Estimates for ideal, clean interfaces

## Pm-3m BaNbO3(100) on P-3m1 Co2AlSi2(01-11)
ML-predicted r2SCAN+rVV10 results
work of separation: 1.65 J/m^2

## film of V₂B₃(111) on ZrSi(001)
ML-predicted r2SCAN+rVV10 results
work of separation: 2.93 J/m^2

## film of Ni(100) on IrSi(101)
ML-predicted r2SCAN+rVV10 results
work of separation: 4.15 J/m^2

## film of FeCo(110) on InTe(110)
ML-predicted r2SCAN+rVV10 results
work of separation: 2.05 J/m^2